Estimates, from a fitted model

For each compound: ML-estimated Young's modulus [GPa]; ML-estimated atomic volume Ω [Å³]
TaAg2I3O11 54 14.84
intermetallic Mo1.08Ni2Pb1.92 (P42/mnm) 96 17.62
barium nickel tin antimonide Ba0.92Ni4Sn5.77Sb6.23 114 23.2
Ta6AlSiC4 326 12.92
titanium aluminum nitride Ti0.91Al0.09N 451 9.59
C2/c As0.94Te0.06S 20.4 25.2
Ba0.92Ni4Sb2.54Sn9.46 105 22.6
TiAl12 113 17.05
Sb2Ge2S7 32.7 25.0
cobalt oxide Co2O3 295 8.95
holmium selenide Ho2Se3 73 27.1
La0.54Y0.114Cr0.266V0.08C 151 15.61
manganese gallium rhodium fluoride Mn3Ga0.8075Rh0.1425F0.94 135 13.43
intermetallic Au2RhPt 140 15.47
LiNiAs 78 14.09
Nb0.2376Ti0.3024Ta0.22V0.24C 487 10.49
LaHo2NbS7 95 21.2
intermetallic Pr3.04Sn0.88Pt0.024Ir0.056 60 31.5
manganese nickel germanide Mn6Ni16Ge7 135 12.34
Cmcm FeH4In4N8 121 11.39
intermetallic Co2.6Fe10.4Zn126 112 14.35
C9NTa8Ti2 489 11.00
tantalum magnesium aluminum oxide TaMgAlO5 207 11.59
Fm-3m Ti0.65Ta0.11V0.228Hf0.012C 467 10.26
NaZnIn2As3O12 99 13.22
intermetallic Nb3.13Co9.87 260 12.22
aluminum silicide AlSi 117 18.38
strontium gallium selenide SrGa4Se7 55 25.4
intermetallic Mg5Ir4Pt (Pm-3m) 170 15.28
nickel silicide Ni5Si3 (P63/mcm) 199 11.27
gadolinium aluminum silicide GdAl3Si 114 19.14
intermetallic CaFe3 (R-3m) 102 16.29